Machine-learning estimates, not calculations

compound; functional; W_sep [J/m²]
Cu3Al(001)/ZrSiSe(001) junction; estimated r2SCAN+rVV10; 0.8
R3c BiAlO3(11-20) on I-42m NiSi3P4(102); estimated r2SCAN+rVV10; 2
As(0001)/Co2Al9(101) junction; estimated r2SCAN+rVV10; 1.4
Fm-3m ZrB12(110) on C2/c Cu6Sn5(001); estimated r2SCAN+rVV10; 2.5